Surrogate-model predictions

Formula & Method & Remark & Result \\
\hline
film of Pm-3m YbHg (111) on I4₁/amd molybdenum monoboride (001) & ML-predicted r2SCAN+rVV10 & - & separation work 2.36 J m⁻² \\
film of P4₂/mnm tantalum dioxide (110) on P6₃/mmc lithium arsenide (0001) & ML-predicted r2SCAN+rVV10 & this method failed a lab check: work of separation & separation work 0.98 J m⁻² \\
film of I4₁/amd tin (110) on R-3 MgPdF₆ (0001) & ML-predicted r2SCAN+rVV10 & this method failed a lab check: work of separation & separation work 2.97 J m⁻² \\
film of P6/mmm YCu₅ (10-10) on P6₃/mmc samarium (0001) & ML-predicted r2SCAN+rVV10 & - & separation work 2.64 J m⁻² \\
film of P4₂/mnm dititanium nitride (111) on P-3m1 discandium carbide (0001) & ML-predicted r2SCAN+rVV10 & - & separation work 2.97 J m⁻² \\
Ti(0001) on Pb-ended PbTiO3(100) (tetragonal perovskite structure) & ML-predicted r2SCAN+rVV10 & this method failed a lab check: a work of adhesion's change between two substrates & ideal work of separation (W_sep) 1.97 J m⁻² \\
I4/mcm Pt3Ge(101) on P63/mmc Os(0001) & ML-predicted r2SCAN+rVV10 & - & separation work 4.45 J m⁻² \\
film of Pnma palladium monosilicide (011) on P-6m2 tantalum nitride (11-20) & ML-predicted r2SCAN+rVV10 & - & separation work 2.93 J m⁻² \\
film of Fm-3m holmium nitride (100) on R-3m NaInS₂ (10-14) & ML-predicted r2SCAN+rVV10 & - & separation work 0.62 J m⁻² \\
film of I4₁md tantalum phosphide (001) on I4/mcm dihafnium silicide (101) & ML-predicted r2SCAN+rVV10 & - & separation work 4.68 J m⁻² \\
film of Fm-3m holmium arsenide (100) on Pm-3m CuAu₃ (111) & ML-predicted r2SCAN+rVV10 & - & separation work 1.68 J m⁻² \\
film of P6₃22 nickel nitride (0001) on P2₁/m PbTi₃O₇ (001) & ML-predicted r2SCAN+rVV10 & this method failed a lab check: work of separation & separation work 1.67 J m⁻² \\